Calculated results with some random noise added

Compound, Space group, System, Functional, Remark, Result
bixbyite In2O3, -, substitutional Zn on the In site and the In monovacancy side by side, approximate HSE06, the host may rearrange around Zn_In–v_In(+1); the host may rearrange around v_In(+1), binding energy of the +1 complex 1.35 eV
polar orthorhombic HfO2, Pca21, F_O substitutional defect as a nearest neighbour of the O vacancy, approximate HSE06, -, "-1/-3 level, VBM-referenced 5.31 eV"
rock-salt MgO, -, single Ga atom replacing Mg immediately neighbouring Na occupying one Mg site, approximate HSE06, -, binding energy (positive if they attract) (between neutral defects) 5.76 eV
4H-SiC, -, complex of Cl at a C site and Ti at a Si site, approximate HSE06, -, E(+3/+2) − E_VBM 1.18 eV
zinc-blende ZnTe, -, zinc vacancy, approximate HSE06, -, ε(-1/-2) referenced to the valence band edge 0.65 eV
α-Al2O3, -, nearest-neighbour pair of a single La atom replacing Al and the Ti-on-Al substitution, approximate HSE06, -, reaction energy gain for La_Al(0) + Ti_Al(-1) + e⁻ → La_Al–Ti_Al(-2) 0.04 eV
diamond cubic Si, -, Pt_Si-C_i pair, approximate HSE06, Pt_Si–C_i(0) can rearrange into a lower defect; the host may rearrange around Pt_Si–C_i(0); Pt_Si–C_i can rearrange into a lower defect, complex binding energy with E_F at mid-gap 1.59 eV
rutile SnO2, -, Sb_Sn-Sb_Sn pair, approximate HSE06, -, binding energy associated with Sb_Sn(+1) + Sb_Sn(+1) → Sb_Sn–Sb_Sn(+2) -0.28 eV
"Hf0.5Zr0.5O2 in hafnia's polar orthorhombic form, with Hf and Zr in alternate (001) planes", -, N_O-Ta_Hf pair, approximate HSE06, -, ε(+3/+2) above the valence band maximum 1.31 eV
β-Ga2O3, -, substitutional Li on the Ga site with a single Zr atom replacing Ga as its nearest neighbour, approximate HSE06, -, (+1/0) level measured from the valence band maximum 0.81 eV
BeO, P63mc, "Zn migration by the vacancy mechanism, wurtzite, on Be's site, paired with a vacancy of Be, charge -2", approximate r2SCAN, -, rate-limiting migration barrier (within the (0 0 1) plane) 1.95 eV
2H-AlN, -, Ca substituting for Al directly beside the Ge_Al substitutional defect, approximate HSE06, -, "complex binding energy, Ca_Al(-1) + Ge_Al(+1) → Ca_Al–Ge_Al(0) 0.93 eV"
alpha-quartz SiO2, -, substitutional boron on the silicon sublattice next to nitrogen substituting for oxygen, approximate HSE06, -, fixed-charge binding energy (q = +1) 2.24 eV
hexagonal La2O3, P-3m1, Al_La-Zr_La pair, approximate HSE06, the host may rearrange around Al_La–Zr_La(+2), ε(+2/+1) referenced to the valence band edge 0.81 eV
monoclinic ZrO2, P21/c, C_O-Ga_Zr pair, approximate HSE06, the host may rearrange around C_O(+4), charge-conserving binding energy for C_O(+4) + Ga_Zr(-1) → C_O–Ga_Zr(+3) 3.17 eV
ZrSiO4, I41/amd, H at an interstitial site with the H_i defect as its nearest neighbour, approximate HSE06, -, binding energy of the neutral pair 3.44 eV
wurtzite GaN, -, nearest-neighbour configuration of a single Cd atom replacing Ga and the Ca-on-Ga substitution, approximate HSE06, -, stabilization energy of the pair in Ca_Ga(+1) + Cd_Ga(0) → Ca_Ga–Cd_Ga(+1) 0.58 eV
"SiGe, ordered as zinc blende (the real alloy is random)", -, As at a Si site next to P substituting for Si, approximate HSE06, As_Si–P_Si(+1) can rearrange into a lower defect; As_Si–P_Si can rearrange into a lower defect; P_Si(+1) can rearrange into a lower defect, charge-neutral pair binding energy -0.17 eV
hexagonal BN, -, B substituting for N with the N_B substitutional defect as its nearest neighbour, approximate HSE06, -, pair binding energy at total charge -2 8.52 eV
Mo, -, "Pd_Mo bound to a nearest-neighbour Mo vacancy, bcc", approximate r2SCAN, -, migration barrier (in all three dimensions) 1.31 eV
2H-MoS2, P63/mmc, complex of Se occupying one S site and one F atom in place of a host S atom at nearest-neighbour separation, approximate HSE06, F_S–Se_S(0) has its parts in two layers; F_S–Se_S(-1) has its parts in two layers, transition level above valence band (0/-1) 1.3 eV
InGaZnO4, P2/m, "Zn_Ga substitution, an ordered alloy", approximate HSE06, -, ε(0/-1) − E_V 1.2 eV
HfSiO4, I41/amd, "Zr interstitial, q = +4, zircon-type", approximate HSE06, -, migration barrier (along [0 0 1]) 1.27 eV
Pt, Fm-3m, "Si migration by the vacancy mechanism, fcc, on Pt's site, paired with a vacancy of Pt", approximate r2SCAN, "The final single points moved r2SCAN's barrier by -0.10 eV, so it depends on the k-points, or on which electronic state a run finds", kinetic barrier to long-range diffusion (in all three dimensions) 0.35 eV